| Compound | Theory | n-SBH [eV] |
|---|---|---|
| Pt(111)–K2NiF4-structured Sr2TiO4(001) interface | ML-r2SCAN+rVV10 with HSE06 band edges | 1.41 |
| Re(0001) on CuAlO2(01−12) (delafossite structure) | ML-r2SCAN+rVV10 with HSE06 band edges | 1.82 |
| Ir(001) on BaF2(110) (fluorite structure) | ML-r2SCAN+rVV10 with HSE06 band edges | 4.33 |
| Pt(111)–GeO2(100) (rutile type) interface | ML-r2SCAN+rVV10 with HSE06 band edges | 0.17 |
| Pt(001) on C(001) (diamond structure) | ML-r2SCAN+rVV10 with HSE06 band edges | 4.50 |
| Tl(0001)–fluorite-structured CaF2(110) interface | ML-r2SCAN+rVV10 with HSE06 band edges | 3.91 |
| Cd(0001)–orthorhombic perovskite-structured LaInO3(100) interface | ML-r2SCAN+rVV10 with HSE06 band edges | 1.29 |
| Bi(0001)–rutile-structured SnO2(101) interface | ML-r2SCAN+rVV10 with HSE06 band edges | -0.22 |
| Pb(001)–C(001) (diamond type) interface | ML-r2SCAN+rVV10 with HSE06 band edges | 4.36 |
| Pt(001)–lithium metasilicate-structured Li2SiO3(100) interface | ML-r2SCAN+rVV10 with HSE06 band edges | 3.98 |
| In(101) on SnO(001) (litharge structure) | ML-r2SCAN+rVV10 with HSE06 band edges | -0.36 |
| Fe(110)–orthorhombic perovskite-structured SrHfO3(001) interface | ML-r2SCAN+rVV10 with HSE06 band edges | 1.64 |